{"compound": "CsRu2V2O7N", "space_group": "Pma2", "method": "ML-HSE", "estimated band gap [eV]": 1.46}
{"compound": "TiCoZnSb2", "space_group": "R3m", "method": "ML-HSE", "estimated band gap [eV]": 0.00}
{"compound": "ordered AgGa0.5Al0.5S2", "space_group": "I-4", "method": "ML-HSE", "estimated band gap [eV]": 2.71}
{"compound": "C24H24Ru2O6", "space_group": "P-1", "method": "ML-HSE", "estimated band gap [eV]": 3.82}
{"compound": "GeAs2O7", "space_group": "P1", "method": "ML-HSE", "estimated band gap [eV]": 4.56}
{"compound": "KNi2I4Br", "space_group": "Cmcm", "method": "ML-DD-RSH-CAM with spin-orbit coupling", "estimated band gap [eV]": 2.74}
{"compound": "ordered Mg0.25Cd0.75Te", "space_group": "P-43m", "method": "ML-GW (G₀W₀@r²SCAN)", "estimated band gap [eV]": 2.31}
{"compound": "Ba2CePa3Ag2S10", "space_group": "P-1", "method": "ML-HSE", "estimated band gap [eV]": 0.73}